These calculated values have been blurred a little, so none is exact

Task: estimate the approximate r2SCAN result for Mg migration by the vacancy mechanism in Y2O3 in Ia-3 (bixbyite, on Y's site, paired with a vacancy of Y, charge -4) (remark: The guest and the vacancy have formal charges of one sign, so they may repel, and be kept together only by the definition).
Answer: diffusion barrier (in all three dimensions) 2.15 eV

Task: estimate the approximate r2SCAN result for the Br interstitial in charge state -1 in ZrSiO4 (zircon-type) (remark: In r2SCAN a form with the displaced host atom further from the guest, or the host further rearranged, lies up to 1.1 eV below the lowest compact form).
Answer: migration barrier (along [0 0 1]) 0.41 eV

Task: estimate the approximate r2SCAN result for interstitial Au, q = -1 in Y3Al5O12 (garnet) (remark: r2SCAN's barrier changed by +0.37 eV from the smaller supercell to the larger, so it may not be converged in the cell's size; In r2SCAN a form with the displaced host atom further from the guest, or the host further rearranged, lies up to 0.9 eV below the lowest compact form).
Answer: migration barrier (in all three dimensions) 0.23 eV

Q: What does approximate HSE06 give for F migration by the vacancy mechanism in ZrO2 in P42/nmc (tetragonal, on O's site, paired with a vacancy of O, charge +1) (remark: At the highest saddle the closed shell isn't the lowest electronic state)?
A: The migration barrier (within the (0 0 1) plane) is 1.68 eV.

Q: What does approximate r2SCAN give for mobile interstitial Sb, q = +3 in 3C-SiC (remark: r2SCAN's barrier changed by -0.59 eV from the smaller supercell to the larger, so it may not be converged in the cell's size; In r2SCAN a form with the displaced host atom further from the guest, or the host further rearranged, lies up to 0.5 eV below the lowest compact form)?
A: The migration barrier (in all three dimensions) is 3.35 eV.

Q: What does approximate r2SCAN give for Ca migration by the vacancy mechanism in GaP in F-43m (zinc-blende, on Ga's site, paired with a vacancy of Ga, charge -4) (remark: The guest and the vacancy have formal charges of one sign, so they may repel, and be kept together only by the definition; The r2SCAN search in 216 sites also met a path whose top is at only about 1.9 eV)?
A: The migration barrier (in all three dimensions) is 2.34 eV.

Task: estimate the approximate r2SCAN result for vacancy-mediated Si_B (V_B partner) with charge -2 in zinc-blende BAs.
Answer: migration barrier (in all three dimensions) 3.96 eV

Q: What does approximate HSE06 give for interstitial Al carrying total charge +1 in litharge-type SnO (remark: r2SCAN's barrier changed by +0.39 eV from the smaller supercell to the larger, so it may not be converged in the cell's size)?
A: The rate-limiting migration barrier (within the (0 0 1) plane) is 1.78 eV.

Task: estimate the approximate r2SCAN result for the interstitial Pd atom in the 0 charge state in Ge in Fd-3m (diamond-cubic).
Answer: hopping barrier for long-range diffusion (in all three dimensions) 0.01 eV

Q: What does approximate r2SCAN give for the +1 state of Fe interstitial in Si (diamond-cubic, unpaired electrons: 3) (remark: The lowest form's or the saddle's largest moves, in the smaller cell and then in HSE06, add up to over 0.8 Å, so HSE06's value is less sure)?
A: The migration barrier (in all three dimensions) is 1.34 eV.

Q: What does approximate r2SCAN give for substitutional S on the O sublattice diffusing with a O vacancy with charge +2 in HfSiO4 in I41/amd (zircon-type)?
A: The migration barrier (in all three dimensions) is 2.72 eV.